Surrogate-model predictions

Task: estimate the ML-r2SCAN+rVV10 result for orthorhombic Ag3Sn(001)/tetragonal BaS3(100) (remark: this method failed a lab check: work of separation).
Answer: ideal work of separation (W_sep) 0.69 J m⁻²

Task: estimate the ML-r2SCAN+rVV10 result for TaN(10-10) (P-6m2)/cubic VN(100).
Answer: ideal work of separation (W_sep) 3.18 J m⁻²

Q: What does ML-r2SCAN+rVV10 give for Fe(110) on LaGaO3(120) (orthorhombic perovskite structure) (remark: this method failed a lab check: a work of adhesion's change between two substrates)?
A: The separation work is 1.65 J m⁻².

Q: What does ML-r2SCAN+rVV10 give for the Co(0001)/Li2SiO3(100) interface (remark: this method failed a lab check: a work of adhesion's change between two substrates)?
A: The separation work is 0.55 J m⁻².

Q: What does ML-r2SCAN+rVV10 give for Pm-3m ZrRu(110) on R-3m PdCoO2(01-15)?
A: The ideal work of separation (W_sep) is 3.86 J m⁻².

Task: estimate the ML-r2SCAN+rVV10 result for Fm-3m RbF(100) on Fm-3m Rb2O(111).
Answer: ideal work of separation (W_sep) 0.29 J m⁻²

Q: What does ML-r2SCAN+rVV10 give for trigonal Te(10-10)/rhombohedral ZnSnO3(11-20)?
A: The ideal work of separation (W_sep) is 0.49 J m⁻².

Task: estimate the ML-r2SCAN+rVV10 result for fcc Cu(110)/wolframite InNbO4(010) (remark: this method failed a lab check: work of separation).
Answer: ideal work of separation (W_sep) 1.39 J m⁻²

Task: estimate the ML-r2SCAN+rVV10 result for C15 ScNi2(100)/A15 Cr3Si(100).
Answer: ideal work of separation (W_sep) 4.14 J m⁻²

Q: What does ML-r2SCAN+rVV10 give for orthorhombic LaGaO3(001)/cubic CsH(110)?
A: The ideal work of separation (W_sep) is 0.75 J m⁻².

Q: What does ML-r2SCAN+rVV10 give for orthorhombic Hf3AlN(001)/tetragonal Ti3Ge(101)?
A: The ideal work of separation (W_sep) is 3.72 J m⁻².

Q: What does ML-r2SCAN+rVV10 give for cubic FeRh(110)/α-Po(100)?
A: The ideal work of separation (W_sep) is 1.76 J m⁻².

Task: estimate the ML-r2SCAN+rVV10 result for the Pb(001)/MoC(10−10) interface (remark: this method has passed no lab check, and failed one on pairs that react).
Answer: separation work 1.47 J m⁻²

Q: What does ML-r2SCAN+rVV10 give for I41/a SrZnF4(001) on Fm-3m KI(100)?
A: The ideal work of separation (W_sep) is 0.34 J m⁻².

Task: estimate the ML-r2SCAN+rVV10 result for orthorhombic YSi(010)/cubic MgPd(111).
Answer: ideal work of separation (W_sep) 2.72 J m⁻²

Task: estimate the ML-r2SCAN+rVV10 result for CaCu5-type YCo5(11-21)/tetragonal VNi3(101).
Answer: ideal work of separation (W_sep) 4.64 J m⁻²

Task: estimate the ML-r2SCAN+rVV10 result for cubic TiN(100)/orthorhombic Cu2SnTe3(010).
Answer: ideal work of separation (W_sep) 0.64 J m⁻²

Task: estimate the ML-r2SCAN+rVV10 result for B2 HoRh(100)/tetragonal NaMgAs(101) (remark: this method failed a lab check: work of separation).
Answer: ideal work of separation (W_sep) 1.68 J m⁻²

Task: estimate the ML-r2SCAN+rVV10 result for Fm-3m ThO2(111) on Cmcm AgCuS(100).
Answer: ideal work of separation (W_sep) 0.66 J m⁻²

Task: estimate the ML-r2SCAN+rVV10 result for the Al(001)/Pd-ended PdCoO2(0001) interface (remark: this method has passed no lab check, and failed one on pairs that react).
Answer: separation work 5.42 J m⁻²

Task: estimate the ML-r2SCAN+rVV10 result for Fddd TiGe2(010) on Pm-3m Ti3InN(100).
Answer: ideal work of separation (W_sep) 3.05 J m⁻²

Task: estimate the ML-r2SCAN+rVV10 result for P4/mmm MnAl(001) on P6222 NbGe2(0001).
Answer: ideal work of separation (W_sep) 3.67 J m⁻²

Q: What does ML-r2SCAN+rVV10 give for fluorite-type PrH2(111)/monoclinic YTaO4(010) (remark: this method failed a lab check: work of separation)?
A: The ideal work of separation (W_sep) is 1.12 J m⁻².

Task: estimate the ML-r2SCAN+rVV10 result for P3112 V6C5(0001) on P63/mmc Sr(0001).
Answer: ideal work of separation (W_sep) 2.57 J m⁻²

Task: estimate the ML-r2SCAN+rVV10 result for Fm-3m LaH2(111) on Cmcm TiSi2(021).
Answer: ideal work of separation (W_sep) 2.13 J m⁻²

Q: What does ML-r2SCAN+rVV10 give for kagome CoSn(10-10)/tetragonal PdHg(101)?
A: The ideal work of separation (W_sep) is 2.36 J m⁻².

Task: estimate the ML-r2SCAN+rVV10 result for cubic FeNi3(111)/bcc W(111).
Answer: ideal work of separation (W_sep) 4.81 J m⁻²

Q: What does ML-r2SCAN+rVV10 give for I-4 Zr3Te(110) on P4/mmm MnGa(001)?
A: The ideal work of separation (W_sep) is 3.67 J m⁻².

Task: estimate the ML-r2SCAN+rVV10 result for P21/m TaS3(10-2) on Fm-3m K2PtCl6(100) (remark: this method failed a lab check: work of separation).
Answer: ideal work of separation (W_sep) 0.15 J m⁻²

Task: estimate the ML-r2SCAN+rVV10 result for RuAl(110) on TiSi2(111) (C49 structure) (remark: this method has passed no lab check, and failed one on pairs that react).
Answer: separation work 3.76 J m⁻²

Q: What does ML-r2SCAN+rVV10 give for Fm-3m Pd(110) on P6422 TaSi2(10-11)?
A: The ideal work of separation (W_sep) is 4.6 J m⁻².

Q: What does ML-r2SCAN+rVV10 give for the K(110)/C54-structured TiSi2(111) interface (remark: this method has passed no lab check, and failed one on pairs that react)?
A: The separation work is 1.02 J m⁻².